# Neural-network predictions

ZnO(000-1)–Yb<sub>3</sub>Ge<sub>5</sub> interface by ML-DFT-r2SCAN => interfacial energy -2.47 J m⁻²
CdS(0001)–Mg<sub>2</sub>Au interface by ML-DFT-r2SCAN => interfacial energy -0.65 J m⁻²
GaP(100)–ScRh interface by ML-DFT-r2SCAN => interfacial energy 0.43 J m⁻²
La4Rh3 on SiGe(110) by ML-DFT-r2SCAN => interfacial energy -0.50 J m⁻²